Surrogate-model predictions for known or invented materials.

Formula & Symmetry & Case & Theory & Remark & Result \\
\hline
amorphous Sn33Ge35S32 & - & - & ML-r²SCAN+rVV10 & a learned potential made the glass & tensile modulus 45 GPa \\
Rb2ZnSnS4 & I-4, tetragonal & neutral Rb vacancy, at the Rb-rich extreme & ML-DFT (r2SCAN) & - & formation enthalpy 3.9 eV \\
PtSn2Bi3 & Cc & (001) surface & ML-DFT (r2SCAN) & - & surface formation energy 0.4 J/m² \\
non-crystalline Si8B40C45N7 (2.921 g/cc) & - & - & ML-r²SCAN+rVV10 & a learned potential made the glass & formation energy E_f 0.2 eV per atom \\
Ba2ZrMoO6 & I4/mmm & - & ML-r²SCAN+U & without LO-TO splitting & highest Γ-point phonon frequency 787 cm-1 \\
Rb2HgCe2Se6 & C2/m, monoclinic & - & ML-r²SCAN+rVV10 & - & effective hole mass 2.5 m₀ \\
SrHfO3/LaGa0.75In0.25O3 on NdScO3(001) & - & - & an ML model of a dielectric-dependent hybrid+SOC & this method failed a lab check & Ev(SrHfO3) - Ev(LaGa0.75In0.25O3) -0.5 eV \\
RbNb9Si6S6 (11-22) surface & P-31m, trigonal & - & an ML model of the study of adsorption in HSE06+D4 (starting from r²SCAN's structures) & - & O adsorption energy (HSE06+D4) -1.1 eV \\
Sn3Ge3Te2Se2S20 & P1, triclinic & - & ML-DD-RSH-CAM with spin-orbit coupling & - & predicted VBM–CBM gap 2.7 eV \\
Rb2PdCl4 & P4/mmm & Cl vacancy & ML-hybrid DFT (HSE06) & further charges may be stable & (+/0) thermodynamic transition level above the valence band edge 1.6 eV \\
Ti3InC2 & P6_3/mmc, hexagonal & - & ML-DFT-PBEsol & - & modulus of rigidity (G) 123 GPa \\
alpha-Al & - & tellurium dissolved at low concentration & ML-DFT (r2SCAN) & - & solution energy referenced to the solute's elemental chemical potential 1.8 eV \\
Y2PtGaSi5 & Amm2, orthorhombic & - & ML-DFT (r2SCAN) & - & predicted VBM–CBM gap 0.0 eV \\
Ag2CuPSe4 & I-42m, tetragonal & - & ML-r²SCAN+rVV10 & - & CBM effective mass 0.11 m₀ \\
MnRh2TeO8 & Pmma, orthorhombic & - & ML-r²SCAN+U & - & Drude plasma energy ħΩ_p 1.4 eV \\
PbSnO3/Ba0.5Sr0.5Zr0.75Sn0.25O3 heterojunction, (001) orientation, at the in-plane lattice constant of SrZr0.5Hf0.5O3 & - & - & an ML model of a dielectric-dependent hybrid+SOC & this method failed a lab check & Ec(Ba0.5Sr0.5Zr0.75Sn0.25O3) - Ec(PbSnO3) 2.1 eV \\